# Surrogate-model predictions for materials that may not exist (not simulated directly)

| Crystal | Space group | Case | Theory | Remark | Result |
|---|---|---|---|---|---|
| Pt2In4Mg10SrBa12 | Immm | - | ML-r²SCAN | - | ω_p 1.88 eV |
| Ra3In2Cl3O5F7 | P212121 | - | ML-r²SCAN | - | heat of formation -2.51 eV per atom |
| rhombohedral CdCl2(0001)/tetragonal Ba2ZrS4(001) | - | - | ML-r²SCAN+rVV10 with HSE06 band edges | - | valence band offset E_v(CdCl2) − E_v(Ba2ZrS4) -3.72 eV |
| Mg17Se52Zr31 glass | - | - | ML-r²SCAN with HSE06's shift | a learned potential made the glass; this method failed a lab check | predicted Tauc optical gap 2.34 eV |
| Zn2MgTe2S | Imm2 | - | ML-r²SCAN and r²SCAN+rVV10 | - | ε(0) 9.0 |
| FeS6F2 | P-1 | (100) slab | ML-r²SCAN+rVV10 | - | surface energy 0.19 J/m2 |
| C18H15NMg4 | P-1 | - | ML-r²SCAN+rVV10 | - | predicted VBM–CBM gap 2.44 eV |
| Hf8Ti25Ga15 | I422 | neutral Ti vacancy, Ti-rich | ML-r²SCAN | - | E_f 0.66 eV |
| amorphous Pa50Ti38P12 oxide | - | - | ML-r²SCAN with HSE06's shift | a learned potential made the glass; this method failed a lab check | predicted Tauc optical gap 4.26 eV |
| monolayer WSi2N4/Ag(100) | - | - | ML-r²SCAN+rVV10 with HSE06 band edges | this method failed a lab check | Schottky barrier to the conduction band 0.61 eV |
| Ta2ScHf3Sr3O12 | I4/mmm | (110) slab | ML-RPBE | - | hydrogen adsorption energy calculated with the RPBE functional -0.89 eV |
| Ba(110) on top of K-ended KMgF3(001) | - | - | ML-r²SCAN+rVV10 | this method failed a lab check | W_sep 0.26 J/m2 |